- ZrTh$_2$Si (space group Cmcm, orthorhombic), (010) surface: ML-r²SCAN workfunction 3.07 eV
- Sr6BeCd2P6 (space group Ibam), P vacancy: ML-HSE06 (remark: further charges may be stable) ε(+1/0) − E$_v$ 1.41 eV
- Ga$_2$C (space group Pa$\bar{3}$, cubic): ML-r²SCAN estimated E$_g$ 0.00 eV
- Tl2Ga3Al3Te10 (space group R32): ML-HSE06 estimated E$_g$ 1.88 eV
- GaIn$_4$AgTe$_8$ (space group P$\bar{4}$2m, tetragonal): ML-r2SCAN and r2SCAN+rVV10 static k value 12.8
- NiScCrO4 (space group P4122): ML-HSE06 estimated E$_g$ 4.46 eV
- Hg$_2$Li$_2$Ba$_2$S$_5$ (space group C2/m, monoclinic), (10$\bar{1}$) surface: ML-r2SCAN+rVV10 surface formation energy 0.49 J/m²
- Tc$_3$In$_{12}$Be$_9$Ti$_2$Zr$_{10}$ (space group P$\bar{3}$m1, trigonal): ML-r²SCAN estimated E$_g$ 0.00 eV
- Y9Cr2Te6CN (space group F-43m), (210) surface: ML-r2SCAN+rVV10 workfunction 3.25 eV
- non-crystalline YSiTiO$_x$N$_y$ (Y:Si:Ti = 52:43:5, O:N = 86:14): ML-r²SCAN (remark: a learned potential made the glass) estimated E$_g$ including tail states 3.14 eV
- SnO$_2$ (tin dioxide) (space group P4$_2$/mnm, tetragonal), Ni-for-Sn substitution (Ni$_{Sn}$): ML-HSE06 (remark: further charges may be stable) ε(0/−1) − E$_v$ 1.39 eV
- TiPtO$_3$ (space group P4mm, tetragonal): ML-HSEsol E$_{form}$ -2.00 eV atom⁻¹
- Ga$_2$Nd$_2$SrO$_7$ (space group I4/mmm, tetragonal), (001) surface: ML-r2SCAN+rVV10 (remark: 4f levels left out) E$_{vac}$ − E$_{VBM}$ 4.79 eV
- non-crystalline Si$_{0.55}$Y$_{0.38}$Ti$_{0.07}$O$_{1.81}$: ML-HSE06 (remark: a learned potential made the glass) estimated E$_g$ including tail states 4.84 eV
- GaZnLuO$_4$ (space group C2/m, monoclinic), (010) surface: ML-r²SCAN surface formation energy 1.29 J/m²
- non-crystalline ZrSrLaO$_x$N$_y$ (Zr:Sr:La = 51:34:15, O:N = 79:21): ML-r2SCAN with HSE06's shift (remark: a learned potential made the glass; this method failed a lab check) estimated E$_{Tauc}$ 3.59 eV